formula  symmetry  system  method  remark  result
Sc₃Ru₂RhSn₃  P-62m, No. 189  -  ML-r2SCAN  -  √⟨v_F²⟩ 3.40 ×10⁵ m/s
Zn₃In₂Se₆  R3, No. 146  Mn_Zn center  ML-HSE06  further charges may be stable  (+/0) charge transition level below the CBM 1.80 eV
amorphous Ca-La-Zr (25 at.% La and 22 at.% Zr, balance Ca)  -  -  ML-r2SCAN  a learned potential made the glass  ⟨CN⟩ 12.2
ZnSnAsP  I2₁2₁2₁, No. 24  -  ML-r2SCAN+rVV10 and r2SCAN  -  effective g33 along the optimum direction 4 mV m/N